Rough figures, taken from calculations and perturbed at random

monoclinic ZrO2 (space group P21/c), Ge_Zr-Sr_Zr complex / approximate HSE06 (remark: the host may rearrange around Ge_Zr–Sr_Zr(+1); a lower state of Ge_Zr–Sr_Zr(+1) may be missing; the host may rearrange around Ge_Zr–Sr_Zr(0)) / ε(+1/0) referenced to the valence band edge 0.58 eV
β-Si3N4 (space group P63/m), Al replacing a Si atom next to Ge at a Si site / approximate HSE06 (remark: Al_Si–Ge_Si(-3) has rearranged away from the named sites; some electrons of Al_Si–Ge_Si(-3) may be the host's own) / binding energy (positive if they attract) (Al_Si(-1) + Ge_Si(-2) → Al_Si–Ge_Si(-3)) -0.47 eV
4H-SiC (space group P63mc), P at a site normally held by C adjacent to one Be atom in place of a host Si atom / approximate HSE06 / charge-neutral pair binding energy 4.28 eV
zinc-blende ZnSe (space group F-43m), vacant selenium site beside nitrogen substituting for selenium / approximate HSE06 / distance of the +1/-1 level below the conduction band 0.79 eV
diamond cubic Si, interstitial H / approximate HSE06 / energy of the +1/-1 transition below the conduction band bottom 0.9 eV
α-SnO, first-neighbour pair formed by interstitial H and interstitial H / approximate HSE06 / energy lowering upon pairing, H_i(+1) + H_i(+1) → H_i–H_i(+2) -0.03 eV
HfZrO4 (space group Pc), Ta occupying one Hf site next to substitutional Sr on the Hf site, an ordered alloy / approximate HSE06 / binding energy evaluated at mid-gap 0.38 eV
zinc-blende GaSb, diffusing Mn interstitials carrying total charge +2, unpaired electrons: 5 / approximate HSE06 / rate-limiting migration barrier (in all three dimensions) 0.46 eV
α-quartz SiO2, carbon at an oxygen site paired with germanium on the silicon site / approximate HSE06 (remark: C_O–Ge_Si(+3) can rearrange into a lower defect; C_O–Ge_Si(+3) has rearranged away from the named sites; C_O–Ge_Si(+3) may not be converged; C_O–Ge_Si can rearrange into a lower defect; the host may rearrange around C_O–Ge_Si(+3)) / complex binding energy with E_F at the valence band's top 2.43 eV
β-Ga2O3, Ca_Ga-V_Ga pair, q = -4 / approximate HSE06 (remark: The guest and the vacancy have formal charges of one sign, so they may repel, and be kept together only by the definition; In r2SCAN a form with the empty site further from the guest, or the host further rearranged, lies up to 0.5 eV below the lowest compact form; The r2SCAN search in 90 sites also met a path whose top is at only about 1.8 eV) / rate-limiting migration barrier (along [0 1 0]) 2.48 eV
anatase (TiO2), 1NN complex of a vacancy left by a missing O atom with the H_i defect / approximate HSE06 (remark: the atom fills the vacancy) / complex binding energy, v_O(+2) + H_i(+1) + 2 e⁻ → v_O–H_i(+1) 0.91 eV
monoclinic HfO2 (space group P21/c), S on O's site next to interstitial Li / approximate HSE06 (remark: some electrons of S_O–Li_i(0) may be the host's own; a level of S_O–Li_i may be missing) / binding energy, neutral complex from neutral partners 0.35 eV
SrTiO3, Ru interstitial, q = +1, tetragonal, unpaired electrons: 1 / approximate r2SCAN (remark: The search reached its limit of time before it had tried every likely hop, so a lower path is likelier than usual; The lowest form's or the saddle's largest moves, in the smaller cell and then in HSE06, add up to over 0.8 Å, so HSE06's value is less sure) / diffusion barrier (in all three dimensions) 1.7 eV
Cu2O, Ru interstitial, q = +1, cuprite, unpaired electrons: 3 / approximate r2SCAN (remark: The search reached its limit of time before it had tried every likely hop, so a lower path is likelier than usual; The lowest form's or the saddle's largest moves, in the smaller cell and then in HSE06, add up to over 0.8 Å, so HSE06's value is less sure) / migration barrier (in all three dimensions) 1.08 eV
α-Al2O3, one Ga atom in place of a host Al atom in the first coordination shell of the Zn-on-Al substitution / approximate HSE06 / association energy for Ga_Al(0) + Zn_Al(+1) → Ga_Al–Zn_Al(+1) 0.61 eV
ZnTe, Mn in interstitial configuration [+1], zinc-blende, unpaired electrons: 4 / approximate r2SCAN / kinetic barrier to long-range diffusion (in all three dimensions) 0.11 eV
InGaZnO4 (space group P2/m), complex of a hafnium atom occupying an indium site and a vacancy on the oxygen site, an ordered alloy / approximate HSE06 / binding energy (positive if they attract) (Hf_In(+1) + v_O(+2) → Hf_In–v_O(+3)) -0.35 eV
GeO2 (space group P42/mnm), P atom at an interstitial site [+3], rutile / approximate r2SCAN / migration energy (in all three dimensions) 2.56 eV
SiGe, ordered as zinc blende (the real alloy is random), Sn_int in the 0 charge state / approximate r2SCAN / migration energy (in all three dimensions) 1.48 eV
LiTaO3 (space group R3c), Zn migration by the interstitial mechanism, rhombohedral, charge +2 / approximate r2SCAN / energy barrier for diffusion (excluding formation) (within the (0 0 1) plane) 1.41 eV
rhombohedral LaAlO3 (space group R-3c), Mg_Al substitutional defect with a vacancy left by a missing Al atom as its nearest neighbour / approximate HSE06 / binding energy (positive if they attract) (Mg_Al(-1) + v_Al(-3) → Mg_Al–v_Al(-4)) -0.34 eV
SnO2, Ta(i) in the +3 charge state, rutile / approximate r2SCAN (remark: At the lowest form or the saddle a carrier is only weakly bound, and spreads over much of the supercell) / hopping barrier for long-range diffusion (within the (0 0 1) plane) 2.08 eV
bulk 2H-MoS2, vacant Mo site beside Nb at a Mo site / approximate HSE06 / binding energy with pair and constituents neutral 0.26 eV
wurtzite GaN, F atom occupying a N site next to a Li atom occupying a Ga site / approximate HSE06 / binding energy (positive if they attract) (Fermi level at mid-gap) 2.53 eV